Machine-learning estimates, not calculations

P occupying one Ga site next to the Ti-on-Ga substitution in monoclinic Ga2O3 was studied in ML-predicted HSE06, where its complex binding energy with E_F at the conduction band's bottom equals 0.11 eV.
A nearest-neighbor pair of a Cr interstitial and a Cl atom at an interstitial site in 3C-SiC was studied in surrogate HSE06, where its energy gain upon Cl_i(+1) + Cr_i(0) → Cl_i–Cr_i(+1) equals 1.33 eV.
Within ML-estimated HSE06, a complex of the P_Hf substitutional defect and As occupying one O site at nearest-neighbour separation in ferroelectric orthorhombic HfO2 is found to have a pair binding energy (As_O(+5) + P_Hf(+1) → As_O–P_Hf(+6)) of 1.34 eV.